Formula  Theory  Remark  Mean number of nearest neighbours around a cation
amorphous Ti0.3Ta0.26La0.25Te0.19O2.005  ML-r2SCAN+rVV10  a learned potential made the glass  5.82
amorphous Hf51Si25Mg24 oxide  ML-r2SCAN+rVV10  a learned potential made the glass  5.40
amorphous W63In37 oxide  ML-r2SCAN+rVV10  a learned potential made the glass  5.28
amorphous Bi0.53B0.47O1.5  ML-r2SCAN+rVV10  a learned potential made the glass  4.56